{"compound": "GaICl6", "space_group": "P21", "system": "interstitial H", "method": "ML-DFT-HSE06", "remark": "further charges may be stable", "transition level above valence band (+1/0) [eV]": 1.6}
{"compound": "MoGaYO6", "space_group": "P21", "system": "Ga_i center", "method": "ML-DFT-HSE06", "remark": "further charges may be stable", "transition level above valence band (+1/0) [eV]": 3.2}
{"compound": "InScS3", "space_group": "Cmc21", "system": "Mg_Sc center", "method": "ML-r²SCAN+rVV10 with HSE06 band edges", "remark": "further charges may be stable", "transition level above valence band (+1/0) [eV]": 0.1}
{"compound": "InB3P4", "space_group": "I-42m", "system": "interstitial Li", "method": "ML-DFT-HSE06", "remark": "further charges may be stable", "transition level above valence band (+1/0) [eV]": 1.5}
{"compound": "Cu2CdSnTeSe3", "space_group": "Cm", "system": "In on Sn's site", "method": "ML-r²SCAN+rVV10 with HSE06 band edges", "remark": "further charges may be stable", "transition level above valence band (+1/0) [eV]": 0.0}
{"compound": "Cd2TeSe", "space_group": "P-4m2", "system": "F_Te center", "method": "ML-DFT-HSE06", "remark": "further charges may be stable", "transition level above valence band (+1/0) [eV]": 1.3}
{"compound": "Cu2SO4", "space_group": "Fddd", "system": "O vacancy", "method": "ML-DFT-HSE06", "remark": "further charges may be stable", "transition level above valence band (+1/0) [eV]": 0.1}
{"compound": "ZnHgSe2", "space_group": "P3m1", "system": "Se_Hg center", "method": "ML-r²SCAN+rVV10 with HSE06 band edges", "remark": "further charges may be stable", "transition level above valence band (+1/0) [eV]": 0.2}